Surrogate-model predictions

* tungsten (110) on top of lanthanum oxychloride (001): ML-predicted r2SCAN+rVV10 (remark: this method failed a lab check: a work of adhesion's change between two substrates) reversible work per unit area to separate the interface into two free surfaces 0.65 J m-2
* Fm-3m Ir(111) on Cmcm ScSi(010): ML-predicted r2SCAN+rVV10 work per unit area to separate the interface into two free surfaces 4.03 J m-2
* hexagonal LiPd (0001)/orthorhombic Zr2Se (010): ML-predicted r2SCAN+rVV10 work per unit area to separate the interface into two free surfaces 2.96 J m-2
* rock-salt nickel oxide (100)/silicon carbide (100) [F-43m]: ML-predicted r2SCAN+rVV10 work per unit area to separate the interface into two free surfaces 2.23 J m-2
* rhombohedral indium fluoride (01-12)/tetragonal copper gallium sulfide (101): ML-predicted r2SCAN+rVV10 work per unit area to separate the interface into two free surfaces 0.88 J m-2
* cubic MgPd (100)/thortveitite-type indium disilicate (010): ML-predicted r2SCAN+rVV10 (remark: this method failed a lab check: work of separation) work per unit area to separate the interface into two free surfaces 2.51 J m-2
* cubic scandium monosulfide (100)/tetragonal AgYTe2 (001): ML-predicted r2SCAN+rVV10 (remark: this method failed a lab check: work of separation) work per unit area to separate the interface into two free surfaces 0.55 J m-2
* fcc rhodium (110)/tetragonal tellurium dioxide (110): ML-predicted r2SCAN+rVV10 (remark: this method failed a lab check: work of separation) work per unit area to separate the interface into two free surfaces 1.99 J m-2
* Fm-3m BaO(100) on P63/m PrBr3(10-11): ML-predicted r2SCAN+rVV10 work per unit area to separate the interface into two free surfaces 0.29 J m-2
* P6/mmm YCo5(10-10) on Pm-3m TbHg(110): ML-predicted r2SCAN+rVV10 work per unit area to separate the interface into two free surfaces 3.27 J m-2
* F-43m AgI(111)B on Pnma InSbS3(001): ML-predicted r2SCAN+rVV10 work per unit area to separate the interface into two free surfaces 0.26 J m-2
* body-centered tetragonal indium (110)/tetragonal Zr3GeO8 (001): ML-predicted r2SCAN+rVV10 (remark: this method failed a lab check: work of separation) work per unit area to separate the interface into two free surfaces 0.56 J m-2
* B2 VTc (110)/tetragonal Ba2OTe (001): ML-predicted r2SCAN+rVV10 (remark: this method failed a lab check: work of separation) work per unit area to separate the interface into two free surfaces 1.06 J m-2
* B1 sodium iodide (110)/tetragonal Cu2HgSiTe4 (103): ML-predicted r2SCAN+rVV10 work per unit area to separate the interface into two free surfaces 0.32 J m-2
* CsCl-type TbZn (100)/orthorhombic titanium digermanide (111): ML-predicted r2SCAN+rVV10 work per unit area to separate the interface into two free surfaces 2.83 J m-2
* cubic LiZn (100)/hexagonal barium nickelate (11-20): ML-predicted r2SCAN+rVV10 (remark: this method failed a lab check: work of separation) work per unit area to separate the interface into two free surfaces 2.14 J m-2
* tetragonal tin (101)/λ-LaBO3 (011): ML-predicted r2SCAN+rVV10 (remark: this method failed a lab check: work of separation) work per unit area to separate the interface into two free surfaces 0.47 J m-2
* P21/m MoTe2(001) on I4/mcm Fe2B(001): ML-predicted r2SCAN+rVV10 work per unit area to separate the interface into two free surfaces 1.59 J m-2
* CuPd (110) on top of diniobium carbide (01−12): ML-predicted r2SCAN+rVV10 (remark: this method has passed no lab check, and failed one on pairs that react) reversible work per unit area to separate the interface into two free surfaces 3.82 J m-2
* perovskite potassium magnesium hydride (100)/orthorhombic silicon disulfide (010): ML-predicted r2SCAN+rVV10 work per unit area to separate the interface into two free surfaces 0.16 J m-2
* P-3m1 MgCl2(0001) on P4/nmm BaHCl(001): ML-predicted r2SCAN+rVV10 work per unit area to separate the interface into two free surfaces 0.18 J m-2
* delafossite PtCoO2 (11-20)/cubic xenon (100): ML-predicted r2SCAN+rVV10 (remark: this method failed a lab check: work of separation) work per unit area to separate the interface into two free surfaces 0.31 J m-2
* Pm-3m KHgF3(110) on P42/mnm SnO2(110): ML-predicted r2SCAN+rVV10 work per unit area to separate the interface into two free surfaces 1.66 J m-2
* hexagonal Ti2AlC (0001)/hexagonal nickel arsenide (10-11): ML-predicted r2SCAN+rVV10 work per unit area to separate the interface into two free surfaces 4.48 J m-2
* Im-3m Na(100) on Pnnm FeAs2(101): ML-predicted r2SCAN+rVV10 (remark: this method failed a lab check: work of separation) work per unit area to separate the interface into two free surfaces 1.2 J m-2
* fluorite-type nickel disilicide (110)/orthorhombic scandium(III) selenide (001): ML-predicted r2SCAN+rVV10 (remark: this method failed a lab check: work of separation) work per unit area to separate the interface into two free surfaces 0.85 J m-2
* cubic HoTl (110)/tetragonal copper gallium sulfide (103): ML-predicted r2SCAN+rVV10 (remark: this method failed a lab check: work of separation) work per unit area to separate the interface into two free surfaces 2.02 J m-2
* α-BaCu2S2 (001)/hexagonal lead iodide (0001) [4H polytype]: ML-predicted r2SCAN+rVV10 work per unit area to separate the interface into two free surfaces 0.36 J m-2
* cubic LaZn (100)/cubic boron nitride (100): ML-predicted r2SCAN+rVV10 (remark: this method failed a lab check: work of separation) work per unit area to separate the interface into two free surfaces 3.77 J m-2
* rhombohedral magnesium cyanamide (01-12)/tetragonal magnesium hydride (100): ML-predicted r2SCAN+rVV10 work per unit area to separate the interface into two free surfaces 0.37 J m-2
* 4H-CdBr2 (0001)/monoclinic yttrium tantalate (010): ML-predicted r2SCAN+rVV10 work per unit area to separate the interface into two free surfaces 0.27 J m-2
* indium (101) on top of β-silicon nitride-structured silicon nitride (0001): ML-predicted r2SCAN+rVV10 (remark: this method failed its lab check) reversible work per unit area to separate the interface into two free surfaces 0.93 J m-2